Estimates for ideal, clean interfaces

## CrB-type TaB (010)/hexagonal Hf (0001) interface
ML-predicted r2SCAN+rVV10 results
ideal work of separation: 5 J m-2

## cubic RuAl (110)/cubic KCl (100) interface
ML-predicted r2SCAN+rVV10 results
remark: this method failed a lab check: work of separation
ideal work of separation: 0.4 J m-2

## γ-Ni (111)/cubic BaZrO3 (100) interface
ML-predicted r2SCAN+rVV10 results
remark: this method failed a lab check: work of separation
ideal work of separation: 1.2 J m-2

## cubic SrHg (100)/MgCu2-type YNi2 (110) interface
ML-predicted r2SCAN+rVV10 results
ideal work of separation: 2.3 J m-2

## orthorhombic CrB (111)/cubic Si (110) interface
ML-predicted r2SCAN+rVV10 results
remark: this method failed a lab check: work of separation
ideal work of separation: 3 J m-2

## hexagonal YB2 (10-11)/rhombohedral MoS2 (0001) interface
ML-predicted r2SCAN+rVV10 results
remark: this method failed a lab check: work of separation
ideal work of separation: 0.9 J m-2

## orthorhombic ZrPtGe (101)/monoclinic BiVO4 (11-1) interface
ML-predicted r2SCAN+rVV10 results
remark: this method failed a lab check: work of separation
ideal work of separation: 1.6 J m-2

## rhombohedral LiPb (10-11)/cubic LaNi2 (110) interface
ML-predicted r2SCAN+rVV10 results
ideal work of separation: 1.8 J m-2

## orthorhombic ZrGe2 (001)/cubic Pd16S7 (110) interface
ML-predicted r2SCAN+rVV10 results
ideal work of separation: 2.9 J m-2

## tetragonal Mn2Au (110)/tetragonal CdAs2 (100) interface
ML-predicted r2SCAN+rVV10 results
remark: this method failed a lab check: work of separation
ideal work of separation: 1.4 J m-2

## hexagonal Mg (10-11)/rock-salt NiO (100) interface
ML-predicted r2SCAN+rVV10 results
remark: this method failed a lab check: work of separation
ideal work of separation: 0.9 J m-2

## cubic Ba3SnO (110)/stannite-type Cu2CdGeTe4 (110) interface
ML-predicted r2SCAN+rVV10 results
remark: this method failed a lab check: work of separation
ideal work of separation: 1.4 J m-2

## P63/mmc InGaO3(0001) on P63/mmc AgCoO2(0001)
ML-predicted r2SCAN+rVV10 results
ideal work of separation: 1.3 J m-2

## cubic AgBr (100)/cubic RbCl (100) interface
ML-predicted r2SCAN+rVV10 results
ideal work of separation: 0.3 J m-2

## orthorhombic Cr3C2 (100)/hexagonal LaGa2 (10-11) interface
ML-predicted r2SCAN+rVV10 results
ideal work of separation: 3 J m-2

## Fm-3m Pd(111) on P6/mmm TiB2(10-11)
ML-predicted r2SCAN+rVV10 results
ideal work of separation: 4.2 J m-2

## tetragonal BaZrN2 (001)/tetragonal Pb2ZrTiO6 (110) [perovskite (100)] interface
ML-predicted r2SCAN+rVV10 results
ideal work of separation: 2.9 J m-2

## tetragonal Ta2B (101)/orthorhombic perovskite YScO3 (001) interface
ML-predicted r2SCAN+rVV10 results
remark: this method failed a lab check: work of separation
ideal work of separation: 2.5 J m-2

## Pm-3n V3Sn(110) on P3221 SiO2(10-10)
ML-predicted r2SCAN+rVV10 results
remark: this method failed a lab check: work of separation
ideal work of separation: 3.4 J m-2

## tetragonal RbN3 (001)/trigonal MgCl2 (0001) interface
ML-predicted r2SCAN+rVV10 results
ideal work of separation: 0.2 J m-2

## tetragonal V8N (110)/TaN (10-10) [P-6m2] interface
ML-predicted r2SCAN+rVV10 results
ideal work of separation: 4.1 J m-2

## P63/mmc Mg(10-10) on P6/mmm FeSn(0001)
ML-predicted r2SCAN+rVV10 results
ideal work of separation: 2.1 J m-2

## marcasite-type OsSb2 (010)/antifluorite K2Te (110) interface
ML-predicted r2SCAN+rVV10 results
ideal work of separation: 0.5 J m-2

## orthorhombic NiSi (011)/monoclinic MgV2O6 (001) interface
ML-predicted r2SCAN+rVV10 results
remark: this method failed a lab check: work of separation
ideal work of separation: 1.1 J m-2

## rutile-type RuO2 (110)/cubic perovskite RbCaF3 (100) interface
ML-predicted r2SCAN+rVV10 results
remark: this method failed a lab check: work of separation
ideal work of separation: 1.2 J m-2

## hcp Er (10-10)/trigonal SrMg2Sb2 (10-11) interface
ML-predicted r2SCAN+rVV10 results
remark: this method failed a lab check: work of separation
ideal work of separation: 1.3 J m-2

## R-3m CaCN2(01-12) on Fd-3m Ca2Ta2O7(110)
ML-predicted r2SCAN+rVV10 results
ideal work of separation: 0.9 J m-2

## Ni (111)/C49-type TiSi2 (001)
ML-predicted r2SCAN+rVV10 results
remark: this method has passed no lab check, and failed one on pairs that react
ideal work of separation: 4.3 J m-2

## fcc Cu (100)/monoclinic Ir4Si5 (001) interface
ML-predicted r2SCAN+rVV10 results
ideal work of separation: 3.2 J m-2

## B2 NdZn (110)/H-phase Ti2AlN (0001) interface
ML-predicted r2SCAN+rVV10 results
ideal work of separation: 3 J m-2

## I41/a SrZnF4(001) on Fm-3m CaO(100)
ML-predicted r2SCAN+rVV10 results
ideal work of separation: 0.8 J m-2

## MgCu2-type YPt2 (110)/orthorhombic ZrGe2 (010) interface
ML-predicted r2SCAN+rVV10 results
ideal work of separation: 3.2 J m-2